Estimates for ideal, clean interfaces

- orthorhombic iron monoboride (210)/cubic SrTl(100) junction: ML-predicted r²SCAN+rVV10 work per unit area to separate the interface into two free surfaces 2.2 J/m2
- R-3m Y2C(0001) on I4/m Nb5Se4(110): ML-predicted r²SCAN+rVV10 work per unit area to separate the interface into two free surfaces 1.93 J/m2
- tetragonal dihafnium silicide (101)/orthorhombic calcium chloride (100) junction: ML-predicted r²SCAN+rVV10 (remark: this method failed a lab check: work of separation) work per unit area to separate the interface into two free surfaces 0.83 J/m2
- trigonal titanium ditelluride (0001)/cubic thorium dioxide (111) junction: ML-predicted r²SCAN+rVV10 (remark: this method failed a lab check: work of separation) work per unit area to separate the interface into two free surfaces 0.62 J/m2
- barium fluoride (110) (fluorite type) covered by platinum(111): ML-predicted r²SCAN+rVV10 (remark: this method failed a lab check: a work of adhesion's change between two substrates) reversible work per unit area to separate the interface into two free surfaces 0.49 J/m2
- Im-3m W(110) on R-3m SmSI(0001): ML-predicted r²SCAN+rVV10 (remark: this method failed a lab check: work of separation) work per unit area to separate the interface into two free surfaces 0.51 J/m2
- hexagonal manganese arsenide (10-10)/tetragonal titanium trialuminide (001) junction: ML-predicted r²SCAN+rVV10 work per unit area to separate the interface into two free surfaces 2.31 J/m2
- P6222 NbGe2(0001) on Pm-3m YZn(100): ML-predicted r²SCAN+rVV10 work per unit area to separate the interface into two free surfaces 2.97 J/m2
- body-centered cubic vanadium(110)/MgCu2-type HfMo2(110) junction: ML-predicted r²SCAN+rVV10 work per unit area to separate the interface into two free surfaces 4.88 J/m2
- cubic LaMg(110)/hexagonal BaAg5(0001) junction: ML-predicted r²SCAN+rVV10 work per unit area to separate the interface into two free surfaces 1.85 J/m2
- I4/mmm MoSi2(101) on I4/mmm SrGa4(103): ML-predicted r²SCAN+rVV10 work per unit area to separate the interface into two free surfaces 2.03 J/m2
- cubic NiMnSb(110)/matlockite-type neodymium oxychloride (001) junction: ML-predicted r²SCAN+rVV10 (remark: this method failed a lab check: work of separation) work per unit area to separate the interface into two free surfaces 0.48 J/m2
- Im-3m Nb(100) on F-43m BeS(110): ML-predicted r²SCAN+rVV10 (remark: this method failed a lab check: work of separation) work per unit area to separate the interface into two free surfaces 1.7 J/m2
- cubic tantalum carbide (100)/cubic lanthanum monosulfide (100) junction: ML-predicted r²SCAN+rVV10 work per unit area to separate the interface into two free surfaces 1.27 J/m2
- orthorhombic dimolybdenum carbide (010)/B2 PrHg(111) junction: ML-predicted r²SCAN+rVV10 work per unit area to separate the interface into two free surfaces 3.16 J/m2
- rhombohedral sodium lutetium sulfide (10-14)/orthorhombic molybdenum trioxide (100) junction: ML-predicted r²SCAN+rVV10 work per unit area to separate the interface into two free surfaces 0.68 J/m2
- Al-terminated Nb2AlC(0001) (211 MAX type) covered by titanium aluminide (101): ML-predicted r²SCAN+rVV10 (remark: this method has passed no lab check, and failed one on pairs that react) reversible work per unit area to separate the interface into two free surfaces 3.31 J/m2
- tetragonal germanium dioxide (110)/rhombohedral barium hexafluorotitanate (11-20) junction: ML-predicted r²SCAN+rVV10 work per unit area to separate the interface into two free surfaces 1 J/m2
- Zr(0001) on Al2O3(100) (β-gallia structure): ML-predicted r²SCAN+rVV10 (remark: this method failed a lab check: a work of adhesion's change between two substrates) reversible work per unit area to separate the interface into two free surfaces 1.33 J/m2
- P4/nmm LaCuOS(001) on P21/m HfSe3(001): ML-predicted r²SCAN+rVV10 work per unit area to separate the interface into two free surfaces 0.83 J/m2
- Pm-3m HfRu(110) on P-3m1 HfS2(0001): ML-predicted r²SCAN+rVV10 (remark: this method failed a lab check: work of separation) work per unit area to separate the interface into two free surfaces 1.72 J/m2
- monoclinic zirconium triselenide (101)/orthorhombic CaNb2O4(100) junction: ML-predicted r²SCAN+rVV10 work per unit area to separate the interface into two free surfaces 1.43 J/m2
- tetragonal Nb3B2(100)/tetragonal tin dioxide (110) junction: ML-predicted r²SCAN+rVV10 (remark: this method failed a lab check: work of separation) work per unit area to separate the interface into two free surfaces 3.2 J/m2
- cubic Sc3InN(110)/orthorhombic tetraindium tritelluride (010) junction: ML-predicted r²SCAN+rVV10 (remark: this method failed a lab check: work of separation) work per unit area to separate the interface into two free surfaces 1.32 J/m2